crystal & space group & theory & high-frequency dielectric constant ε_∞ \\
\hline
Sr₃Fe₂(SO₃)₆ & No. 167 & ML-DFT-HSE06 & 2.92 \\
Y3Mn4Fe4ScO16 & P1 & ML-DFT-r2SCAN & 5.82 \\
KEu(SO4)2 & Pnna & ML-DFT-HSE06 & 2.67 \\
K₂CdSiSe₄ & No. 121 & ML-r²SCANh & 4.62 \\